Approximate values from a learned model (not calculations)

Crystal, Symmetry, Functional, (ρλ)_max (worst transport axis) [×10⁻¹⁶ Ω m²]
Ca2Co3P3, Immm, ML-DFT (r2SCAN), 34.9